Crystal  Space group  System  Method  Remark  Result
BiCuEu₂Na₂F₁₂  #15  -  ML-HSE06 hybrid DFT  -  estimated band gap 0.5 eV
NiSb₂Cl₈  #198  -  ML-r2SCAN meta-GGA  -  compression modulus 10 GPa
Ba₄P₂O  #139  O vacancy defect (VO)  ML-r²SCAN+rVV10 with HSE06 band edges  further charges may be stable  (+/0) donor level above the valence band 1.4 eV
Sb2XeF12  P21  -  ML-r2SCAN meta-GGA  -  hole effective mass 29 m₀
LaIrSn3  Pnma  -  ML-r2SCAN meta-GGA  -  shear modulus 41 GPa
a-Ge₄₂Te₅₈  -  -  ML-r²SCAN+D3  a learned potential made the glass  estimated band gap Eg excluding band-tail states 0.9 eV
Fd-3m YNi2(100) on Fm-3m ErAs(100)  -  -  ML-r²SCAN+rVV10  this method failed a lab check  ideal work of separation 2.1 J/m2
interface between Bi and a-ZrO₂  -  -  ML-r2SCAN meta-GGA  a learned potential made the glass  unrelaxed W_sep 0.2 J/m2